GaMoNb14 (space group P4/mmm, tetragonal)
functional: ML-r2SCAN
phonon-limited resistivity at 300 K: 33.2 μΩ cm

V2Bi2O8(OH)2·H2O (space group P-1, triclinic), (-111) surface
functional: ML-r²SCAN+U+rVV10
surface energy: 0.47 J/m2

glassy Al72Fe15B13
functional: ML-r2SCAN
remark: a learned potential made the glass
formation energy: 0.04 eV/atom

La11Y11Np3Nb3O48 (space group P1)
functional: ML-r2SCAN
static dielectric constant: 21.5

Al0.86La0.14O1.167N0.222 glass
functional: an ML model of a learned potential
density: 3.64 g/cm³

CsRbHgCl4 (space group P3m1)
functional: ML-r²SCAN+rVV10
hole mass: 1.75 m_e

HfRu3B (space group Pm-3m)
functional: ML-r2SCAN
formation energy: -0.54 eV/atom

78GeO2·19WO3·3ZrO2 glass
functional: ML-r2SCAN
remark: a learned potential made the glass
static dielectric constant: 6.56

Ca2N on ZnS(001)
functional: ML-r²SCAN with HSE06 band edges
remark: this method failed a lab check
electron barrier: 0.70 eV

BaRhZn (space group Pnma)
functional: ML-r2SCAN
phonon-limited resistivity at 300 K: 52 μΩ cm

V4BiCu3O14 (space group P1, triclinic)
functional: ML-r²SCAN+U
bulk modulus: 67 GPa

51SiO2·44.8CaO·4.2P2O5 glass
functional: ML-r²SCAN+rVV10
remark: a learned potential made the glass
formation energy: -3.14 eV/atom